# Output of a DFT surrogate

K3TlZn3BiF24 [C222] / ML-r²SCAN+U (remark: without LO-TO splitting) / highest-frequency Γ mode without LO–TO splitting: 617 cm⁻¹
AcCr₂F₈ [C2, no. 5] / ML-PBEsol+U (remark: without LO-TO splitting) / highest-frequency Γ mode without LO–TO splitting: 579 cm⁻¹
Al₂GeMgO₆ [C2/c, no. 15] / ML-r2SCAN (remark: without LO-TO splitting) / highest-frequency Γ mode without LO–TO splitting: 935 cm⁻¹
NaLiO [P1] / ML-r2SCAN (remark: without LO-TO splitting) / highest-frequency Γ mode without LO–TO splitting: 625 cm⁻¹
SnHf2Se2 [C2/m] / ML-r²SCAN+rVV10 (remark: without LO-TO splitting) / highest-frequency Γ mode without LO–TO splitting: 223 cm⁻¹
GaInTe₄Tl₂ [C2/c, no. 15] / ML-r²SCAN+rVV10 (remark: without LO-TO splitting) / highest-frequency Γ mode without LO–TO splitting: 211 cm⁻¹
F₆NiTi [P3̄1c, no. 163] / ML-r²SCAN+U (remark: without LO-TO splitting) / highest-frequency Γ mode without LO–TO splitting: 673 cm⁻¹
CsFeO2 [Fd-3m] / ML-r²SCAN+U (remark: without LO-TO splitting) / highest-frequency Γ mode without LO–TO splitting: 792 cm⁻¹
Ca3C6P2 [P-3m1] / ML-r2SCAN (remark: without LO-TO splitting) / highest-frequency Γ mode without LO–TO splitting: 1636 cm⁻¹
LiLa4Ag3Te8 [Imm2] / ML-HSE06 (remark: without LO-TO splitting) / highest-frequency Γ mode without LO–TO splitting: 210 cm⁻¹
CoRu₃ [P6̄m2, no. 187] / ML-r2SCAN (remark: without LO-TO splitting) / highest-frequency Γ mode without LO–TO splitting: 256 cm⁻¹
Cs2CdF4 [Cmce] / ML-r2SCAN (remark: without LO-TO splitting) / highest-frequency Γ mode without LO–TO splitting: 415 cm⁻¹
PbS₄Sc₂ [Pnma, no. 62] / ML-r2SCAN (remark: without LO-TO splitting) / highest-frequency Γ mode without LO–TO splitting: 367 cm⁻¹
CoSbTe [Pca2₁, no. 29] / ML-r2SCAN (remark: without LO-TO splitting) / highest-frequency Γ mode without LO–TO splitting: 247 cm⁻¹
P₃SSc₁₄Te₆ [P3, no. 143] / ML-r²SCAN+rVV10 (remark: without LO-TO splitting) / highest-frequency Γ mode without LO–TO splitting: 366 cm⁻¹
HfInIrRu [F4̄3m, no. 216] / ML-r2SCAN (remark: without LO-TO splitting) / highest-frequency Γ mode without LO–TO splitting: 194 cm⁻¹
MnNi₆O₈ [Fm3̄m, no. 225] / ML-PBEsol+U (remark: without LO-TO splitting) / highest-frequency Γ mode without LO–TO splitting: 595 cm⁻¹
Ga₂MgS₂Se₂ [R3̄m, no. 166] / ML-r²SCAN+rVV10 (remark: without LO-TO splitting) / highest-frequency Γ mode without LO–TO splitting: 442 cm⁻¹
KO₂PdRb₂ [Pnnm, no. 58] / ML-r2SCAN (remark: without LO-TO splitting) / highest-frequency Γ mode without LO–TO splitting: 573 cm⁻¹
Ac₂MgN₄Si [P2₁/m, no. 11] / ML-r2SCAN (remark: without LO-TO splitting) / highest-frequency Γ mode without LO–TO splitting: 835 cm⁻¹
AgCa₂F₅ [Cmcm, no. 63] / ML-r2SCAN (remark: without LO-TO splitting) / highest-frequency Γ mode without LO–TO splitting: 444 cm⁻¹
O₂ScZn [P4̄m2, no. 115] / ML-r2SCAN (remark: without LO-TO splitting) / highest-frequency Γ mode without LO–TO splitting: 592 cm⁻¹
IrMoO₅Sr [C2/c, no. 15] / ML-r2SCAN (remark: without LO-TO splitting) / highest-frequency Γ mode without LO–TO splitting: 789 cm⁻¹
ordered GaSb₀.₅P₀.₅ [Pna2₁, no. 33] / ML-r²SCAN+rVV10 (remark: without LO-TO splitting) / highest-frequency Γ mode without LO–TO splitting: 350 cm⁻¹
F₄Mn₃O₂ [P4₂/mnm, no. 136] / ML-r²SCAN+U (remark: without LO-TO splitting) / highest-frequency Γ mode without LO–TO splitting: 656 cm⁻¹
Rb2VCl5 [Fmm2] / ML-r²SCAN+U+rVV10 (remark: without LO-TO splitting) / highest-frequency Γ mode without LO–TO splitting: 348 cm⁻¹
Zr2Nb4SiGe5O26 [P-1] / ML-r2SCAN (remark: without LO-TO splitting) / highest-frequency Γ mode without LO–TO splitting: 939 cm⁻¹
F₃Fr₃H₁₂N₄ [I4̄3d, no. 220] / ML-r2SCAN (remark: without LO-TO splitting) / highest-frequency Γ mode without LO–TO splitting: 3523 cm⁻¹
HfZn₂ [P6₂22, no. 180] / ML-r2SCAN (remark: without LO-TO splitting) / highest-frequency Γ mode without LO–TO splitting: 237 cm⁻¹
GeO₅Sc₂ [Cmcm, no. 63] / ML-r2SCAN (remark: without LO-TO splitting) / highest-frequency Γ mode without LO–TO splitting: 792 cm⁻¹
Ag₂BeF₈HNa₃ [C2, no. 5] / ML-r2SCAN (remark: without LO-TO splitting) / highest-frequency Γ mode without LO–TO splitting: 1656 cm⁻¹
CdF₈Rb₆ [Fm3̄m, no. 225] / ML-r2SCAN (remark: without LO-TO splitting) / highest-frequency Γ mode without LO–TO splitting: 329 cm⁻¹